Predictions of a model fitted to DFT for known or invented materials (not calculations)

Fd-3m MgIn2S4(100) on P-3m1 MgO2H2(0001)
functional: ML-r²SCAN+rVV10 with HSE06 band edges
valence offset (film less substrate): -1.5 eV

tetragonal Ba₂OTe(001) covered by cubic TiCoSb(110)
functional: ML-r²SCAN+rVV10 with HSE06 band edges
valence offset (film less substrate): 1.3 eV

monoclinic Al₂O₃(100) covered by tetragonal BaO₂(001)
functional: ML-r²SCAN+rVV10 with HSE06 band edges
valence offset (film less substrate): 1.5 eV

cubic BP(110) covered by cubic Mg₂Sn(110)
functional: ML-r²SCAN+rVV10 with HSE06 band edges
valence offset (film less substrate): 0.8 eV

CaSnN₂(100) (Pna2₁) covered by tetragonal AlInP₂(100) [zincblende (110)]
functional: ML-r²SCAN+rVV10 with HSE06 band edges
valence offset (film less substrate): 0.7 eV

cubic LiI(100) covered by tetragonal Zr₃GeO₈(001)
functional: ML-r²SCAN+rVV10 with HSE06 band edges
valence offset (film less substrate): -2.4 eV

cubic PbSe(100) covered by cubic PbSe(111)
functional: ML-r²SCAN+rVV10 with HSE06 band edges
valence offset (film less substrate): 0.3 eV

tetragonal SnO₂(110) covered by cubic InP(100), lattice match 2
functional: ML-r²SCAN+rVV10 with HSE06 band edges
valence offset (film less substrate): 2.5 eV

tetragonal Zr₃GeO₈(001) covered by cubic LiI(100)
functional: ML-r²SCAN+rVV10 with HSE06 band edges
valence offset (film less substrate): 2.4 eV

tetragonal SrWO₄(112) covered by orthorhombic CaTiO₃(001)
functional: ML-r²SCAN+rVV10 with HSE06 band edges
valence offset (film less substrate): 0.8 eV

cubic Bi₄Si₃O₁₂(110) covered by cubic La₂Zr₂O₇(110)
functional: ML-r²SCAN+rVV10 with HSE06 band edges
valence offset (film less substrate): -0.1 eV

cubic GaAs(111)A covered by rhombohedral NiCl₂(0001), lattice match 3
functional: ML-r²SCAN+rVV10 with HSE06 band edges
valence offset (film less substrate): -3.1 eV

F-43m CdSe(100) on P-3m1 CaMg2N2(0001)
functional: ML-r²SCAN+rVV10 with HSE06 band edges
valence offset (film less substrate): -0.8 eV

orthorhombic CaTiO₃(001) covered by cubic RbBr(110)
functional: ML-r²SCAN+rVV10 with HSE06 band edges
valence offset (film less substrate): -0.2 eV

P63/mmc MnTe(10-10) on R-3m NaYS2(0001)
functional: ML-r²SCAN+rVV10 with HSE06 band edges
valence offset (film less substrate): -0.7 eV

hexagonal CdSe(101̄0) covered by cubic La₂Zr₂O₇(110)
functional: ML-r²SCAN+rVV10 with HSE06 band edges
valence offset (film less substrate): -1.5 eV

trigonal BaMg₂As₂(0001) covered by cubic TbNiSb(110), lattice match 2
functional: ML-r²SCAN+rVV10 with HSE06 band edges
remark: 4f levels left out
valence offset (film less substrate): 0.9 eV

tetragonal Ba₃SiO₅(001) covered by tetragonal Cu₂ZnGeS₄(001), lattice match 3
functional: ML-r²SCAN+rVV10 with HSE06 band edges
valence offset (film less substrate): 0.3 eV

cubic Li₂S(111) covered by orthorhombic CaSO₄(001)
functional: ML-r²SCAN+rVV10 with HSE06 band edges
valence offset (film less substrate): -3.1 eV

orthorhombic InGaN₂(110) [wurtzite (10-10)] covered by hexagonal ZnO(101̄0)
functional: ML-r²SCAN+rVV10 with HSE06 band edges
valence offset (film less substrate): -0.9 eV

TiO₂(100) (P4₂/mnm) covered by SiC(110) (F4̄3m)
functional: ML-r²SCAN+rVV10 with HSE06 band edges
valence offset (film less substrate): 1.6 eV

monoclinic TaON(100) covered by hexagonal MoSe₂(0001)
functional: ML-r²SCAN+rVV10 with HSE06 band edges
valence offset (film less substrate): 2.2 eV

tetragonal ThOS(001) covered by cubic PtAs₂(100)
functional: ML-r²SCAN+rVV10 with HSE06 band edges
valence offset (film less substrate): 1.4 eV

cubic Si(100) covered by hexagonal CdBr₂(0001) [4H polytype], lattice match 2
functional: ML-r²SCAN+rVV10 with HSE06 band edges
valence offset (film less substrate): -2.8 eV